ML-DFT (r2SCAN) gives Sc<sub>6</sub>Ni<sub>7</sub> (R-3m) a cohesive energy per atom of 4.78 eV/atom. ML-DFT (r2SCAN) gives Sr<sub>2</sub>LuNbO<sub>6</sub> (C2/m) a m<sub>h</sub>* (∥ c) of 1.98 mₑ. ML-DFT (r2SCAN) gives Hf<sub>2</sub>CuAu<sub>3</sub> (P4mm) an imaginary part of the dielectric constant due to interband transitions at 0.5 eV of 20.3. ML-DFT (r2SCAN) predicts that Zr<sub>4</sub>SAs (R3m) has a ρ<sub>0</sub> × λ of 24.7 ×10⁻¹⁶ Ω m².